# Approximate values from a learned model for real and hypothetical materials

## Hg3In2Se5S (P1)
ML-r2SCAN+rVV10 results
remark: without LO-TO splitting
highest zone-center phonon frequency: 290 cm⁻¹

## Ca2Cr3AsPb4O12 (R-3m)
ML-r2SCAN+U results
shear modulus: 53 GPa

## Zr2GeO6 (P42/mnm)
ML-r²SCAN results
electronic permittivity by r2SCAN: 4.64

## intermetallic Mg2ZrAl (Fm-3m)
ML-r2SCAN+rVV10 results
bulk modulus: 75 GPa

## CoTi2HfGe2O2 (Cmmm)
ML-r²SCAN results
mean linear thermal expansion at 300 K: 9.4 ppm/K

## indium scandium nitride In5ScN6 (C2/m), neutral N monovacancy, in the nitrogen-rich limit
ML-r²SCAN results
formation energy: 0.75 eV

## I4/mmm Sr4P2O(001) on I4/mmm Ba2HfS4(001)
ML-r2SCAN+rVV10 with HSE06 band edges results
valence offset (film less substrate): 1.13 eV

## francium potassium phosphide FrK2P (Pmmn)
ML-r2SCAN+rVV10 results
hole mass: 1.66 m_e

## C3H3KO3(11-2) (P21/c)
ML-r²SCAN results
surface energy: 0.19 J/m²

## MgTh3As4 (Pm-3m), (100) surface
an ML model of the study of adsorption in HSE06 (starting from r2SCAN's structures) results
adsorption energy of H by HSE06: 0.14 eV

## junction between Ga0.9375Al0.0625As and Al0.75Ga0.25As0.8125P0.1875 (substrate: GaAs(001))
ML-HSE06+SOC results
remark: this method failed a lab check
electron barrier from the first layer into the second: 0.10 eV

## film of TiN(001) on ZnWO4(010)
ML-r2SCAN+rVV10 results
remark: this method failed a lab check
work of separation: 1.10 J/m²

## Ba4Sb6O19 (I23), Ba-site La, in the growth environment that most promotes this defect
ML-r2SCAN with HSE06 band edges results
remark: further charges may be stable
formation energy with Fermi level in mid gap: -0.37 eV

## Co10Ti2Hf3S8O12 (P212121)
ML-r2SCAN+U results
mean electron effective mass: 6.6 electron masses

## lithium chromium telluride LiCr2Te4 (C2/m)
ML-r²SCAN results
formation energy: -0.56 eV per atom

## huntite-type TbFe3B4O12, neutral O monovacancy, in the oxygen-rich limit
ML-r2SCAN+U results
formation energy: 4.66 eV

## praseodymium aluminum oxide PrAl22O34 (P1)
ML-PBEsol+U results
electronic permittivity: 3.43

## Mo3O2S4 (Cm)
ML-r²SCAN results
estimated band gap: 1.12 eV

## glassy As15Ga20S36Sb29
ML-r2SCAN+rVV10 results
remark: a learned potential made the glass
formation energy: -0.29 eV/atom

## RuB2–InAs(100) interface
ML-r2SCAN with HSE06 band edges results
remark: this method failed a lab check
electron barrier: -0.45 eV

## Si10H6Br2Cl4CuN2 (C2/c)
ML-r2SCAN+rVV10 results
hole mass: 4.4 m_e

## amorphous Hf50Co18Ti17Sr15 oxide
ML-r2SCAN+rVV10 results
remark: a learned potential made the glass
formation energy: -3.36 eV/atom

## film of Pd(111) on WO3(−101)
ML-r2SCAN+rVV10 with HSE06 band edges results
electron barrier: 0.11 eV

## ZrS2(0001) (P-3m1) deposited on LiNbO2(0001) (P63/mmc)
ML-r2SCAN+rVV10 results
remark: this method failed a lab check
work of separation: 0.91 J/m²